compound & space group & case & functional & remark & result \\
\hline
Ba$_{0.5}$Sr$_{0.5}$Hf$_{0.5}$Sn$_{0.5}$O$_{3}$/BaSnO$_{3}$ heterojunction, (001) orientation, at the in-plane lattice constant of BaSnO$_{3}$ & - & - & an ML model of a dielectric-dependent hybrid + SOC & this method failed a lab check & conduction band discontinuity ΔE$_{c}$ (positive if higher in BaSnO$_{3}$) -3.6 eV \\
antiperovskite Sr$_{3}$BiN (100)/tetragonal SrWO$_{4}$ (001) interface & - & - & ML-r2SCAN+rVV10 with HSE06 band edges & - & valence band discontinuity ΔE$_{v}$ (positive if higher in Sr$_{3}$BiN) 5.0 eV \\
V$_{3}$Ge/3C-SiC (110) contact & - & - & ML-DFT-r2SCAN & - & interfacial energy 2.0 J/m² \\
HfMnCr2CuO11 & Cm & - & ML-DFT-HSE06 & - & estimated energy gap 2.7 eV \\
In–P–Hf–O glass (15.5 at.% In, 13.5 at.% P, 4.7 at.% Hf and 66.3 at.% O) & - & - & ML-DFT-r2SCAN & a learned potential made the glass & static dielectric constant ε$_{0}$ 11 \\
a-SiO$_{2}$/a-HfO$_{2}$ heterostructure with a ternary oxide interlayer of 50 cation% P and 50 cation% W at a cation sheet density of 10.9×10¹⁴ cm⁻² & - & - & ML-DFT-r2SCAN & a learned potential made the glass; this method failed a lab check; the HfO2 is largely crystalline & ΔVt -0.35 V \\
Al$_{10}$AgAs$_{6}$ & No. 12 & (001) facet & ML-DFT-r2SCAN & - & work function 4.4 eV \\
Ba in Ta at 600 K & - & - & ML-DFT-r2SCAN & - & grain boundary segregation free energy -1.7 eV \\